These calculated values have been blurred a little, so none is exact

3C-SiC (F-43m), Al<sub>Si</sub>-B<sub>C</sub> by approximate DFT-HSE06 (remark: at or just beyond a band edge in HSE06) -> trap depth E<sub>c</sub> − E<sub>t</sub> (0/+) 1.96 eV
GaN, Zn<sub>Ga</sub>-V<sub>N</sub> by approximate DFT-HSE06 -> trap level E<sub>t</sub> − E<sub>v</sub> (0/2+) 0.9 eV
alpha-Al<sub>2</sub>O<sub>3</sub>, Ge<sub>Al</sub>-V<sub>Al</sub> by approximate DFT-HSE06 (remark: Ge_Al–v_Al(+2) can rearrange into a lower defect; the host may rearrange around Ge_Al–v_Al(+2); Ge_Al–v_Al can rearrange into a lower defect; the host may rearrange around v_Al(+1); v_Al can rearrange into a lower defect) -> binding energy of the complex (positive means attraction) for Ge<sub>Al</sub><sup>•</sup> + V<sub>Al</sub><sup>•</sup> -> (Ge<sub>Al</sub>–V<sub>Al</sub>)<sup>••</sup> -0.12 eV
La<sub>2</sub>O<sub>3</sub> (P-3m1), migration of the indium interstitial, hexagonal, triply positive by approximate DFT-HSE06 (remark: The lowest form's or the saddle's largest moves, in the smaller cell and then in HSE06, add up to over 0.8 Å, so HSE06's value is less sure) -> energy barrier for migration within the (0 0 1) plane 1.14 eV
GaSb, Zn<sub>Ga</sub>-V<sub>Ga</sub> by approximate DFT-HSE06 (remark: the host may rearrange around Zn_Ga–v_Ga(0)) -> binding energy of the complex (positive means attraction) for Fermi energy at the valence band edge 0.32 eV
BN (F-43m), V<sub>B</sub>-V<sub>N</sub> by approximate DFT-HSE06 (remark: v_N can rearrange into a lower defect) -> binding energy of the complex (positive means attraction) for V<sub>B</sub>′ + V<sub>N</sub><sup>•</sup> -> (V<sub>B</sub>–V<sub>N</sub>)<sup>×</sup> 2.58 eV
alpha-quartz SiO<sub>2</sub> (P3<sub>2</sub>21), N<sub>O</sub>-H<sub>i</sub> by approximate DFT-HSE06 -> binding energy of the complex (positive means attraction) for N<sub>O</sub>′ + H<sub>i</sub><sup>•</sup> -> (N<sub>O</sub>–H<sub>i</sub>)<sup>×</sup> 4.07 eV
monoclinic Ga<sub>2</sub>O<sub>3</sub>, Ca<sub>Ga</sub>-F<sub>O</sub> by approximate DFT-HSE06 -> trap level E<sub>t</sub> − E<sub>v</sub> (0/+) 0.31 eV
tetragonal SrTiO3 (I4/mcm), vacancy of O next to a vacancy of O by approximate DFT-HSE06 (remark: sensitive to the host's soft mode; the perfect host can distort, which the reference lacks; v_O–v_O(+4) may not be converged) -> binding energy of the complex (positive means attraction) for V<sub>O</sub><sup>••</sup> + V<sub>O</sub><sup>••</sup> -> (V<sub>O</sub>–V<sub>O</sub>)<sup>••••</sup> -0.24 eV
rutile SnO<sub>2</sub> (P4<sub>2</sub>/mnm), V<sub>Sn</sub>-H<sub>i</sub> by approximate DFT-HSE06 (remark: the host may rearrange around v_Sn–H_i(0); v_Sn–H_i can rearrange into a lower defect; the host may rearrange around v_Sn(-1); v_Sn can rearrange into a lower defect) -> binding energy of the complex (positive means attraction) for V<sub>Sn</sub>′ + H<sub>i</sub><sup>•</sup> -> (V<sub>Sn</sub>–H<sub>i</sub>)<sup>×</sup> 2.38 eV
monoclinic HfO2 (P21/c), Al on Hf's site next to Al on Hf's site by approximate DFT-HSE06 (remark: the host may rearrange around Al_Hf–Al_Hf(+2); a lower state of Al_Hf–Al_Hf(+2) may be missing) -> trap level E<sub>t</sub> − E<sub>v</sub> (0/2+) 1.02 eV
TiO<sub>2</sub> (P4<sub>2</sub>/mnm), migration of the fluorine interstitial, rutile, singly positive by approximate DFT-r2SCAN (remark: At the highest saddle the closed shell isn't the lowest electronic state) -> energy barrier for migration along [1 -1 0] 2.72 eV
WSe2 (P63/mmc), Hf migration by the interstitial mechanism, bulk 2H, charge +2, unpaired electrons: 2 by approximate DFT-HSE06 (remark: r2SCAN's barrier changed by -0.15 eV from the smaller supercell to the larger, so it may not be converged in the cell's size) -> energy barrier for migration within the (0 0 1) plane 1.16 eV
2H-MoS<sub>2</sub>, C<sub>S</sub>-Ti<sub>Mo</sub> by approximate DFT-HSE06 -> trap level E<sub>t</sub> − E<sub>v</sub> (2-/-) 0.52 eV
HfZrO<sub>4</sub> (Pc), O<sub>i</sub>-O<sub>i</sub>, modeled as an ordered alloy by approximate DFT-HSE06 (remark: the host may rearrange around O_i(+2)) -> binding energy of the complex (positive means attraction) for O<sub>i</sub><sup>×</sup> + O<sub>i</sub><sup>••</sup> -> (O<sub>i</sub>–O<sub>i</sub>)<sup>••</sup> 0.71 eV
C (Fd-3m), Be<sub>C</sub>-C<sub>i</sub> by approximate DFT-HSE06 (remark: Be_C–C_i(+2) has rearranged away from the named sites) -> binding energy of the complex (positive means attraction) for Be<sub>C</sub><sup>•</sup> + C<sub>i</sub><sup>•</sup> -> (Be<sub>C</sub>–C<sub>i</sub>)<sup>••</sup> 10.42 eV
MgO, F<sub>O</sub>-Ti<sub>Mg</sub> by approximate DFT-HSE06 -> binding energy of the complex (positive means attraction) for neutral pair from neutral constituents 0.63 eV
CaF<sub>2</sub> (Fm-3m), migration of the gallium interstitial, fluorite-type, singly positive by approximate DFT-r2SCAN -> migration barrier in all three dimensions 1.73 eV
bixbyite In<sub>2</sub>O<sub>3</sub> (Ia-3), Hf<sub>In</sub>-Mg<sub>In</sub> by approximate DFT-HSE06 -> binding energy of the complex (positive means attraction) for neutral pair from neutral constituents 2.63 eV
monoclinic ZrO<sub>2</sub> (P2<sub>1</sub>/c), N<sub>O</sub>-V<sub>O</sub> by approximate DFT-HSE06 -> binding energy of the complex (positive means attraction) for N<sub>O</sub>′ + V<sub>O</sub><sup>•</sup> -> (N<sub>O</sub>–V<sub>O</sub>)<sup>×</sup> 0.44 eV
cubic Sc2O3 (Ia-3), Al on Sc's site next to Zr on Sc's site by approximate DFT-HSE06 -> binding energy of the complex (positive means attraction) for Al<sub>Sc</sub><sup>×</sup> + Zr<sub>Sc</sub><sup>×</sup> -> (Al<sub>Sc</sub>–Zr<sub>Sc</sub>)<sup>×</sup> 0.08 eV
Au, germanium–vacancy pair moving on the gold sublattice by approximate DFT-r2SCAN -> migration barrier in all three dimensions 0.14 eV
wurtzite ZnO (P63mc), S on O's site next to a vacancy of Zn by approximate DFT-HSE06 (remark: S_O–v_Zn(+4) can rearrange into a lower defect; S_O–v_Zn(+4) may not be converged; S_O–v_Zn can rearrange into a lower defect; the host may rearrange around S_O(+2)) -> binding energy of the complex (positive means attraction) for Fermi energy at the valence band edge 5.82 eV
Ti (P6<sub>3</sub>/mmc), aluminum–vacancy pair moving on the titanium sublattice, hcp by approximate DFT-r2SCAN -> energy barrier for migration within the (0 0 1) plane 1.03 eV